ML-r2SCAN predicts that Mg6Ga2C (Fm-3m) has an E_form of 0.0 eV per atom.
ML-r2SCAN+rVV10 predicts that amorphous Te49Co27Al24 oxide (remark: a learned potential made the glass) has a density of 5.0 g cm⁻³.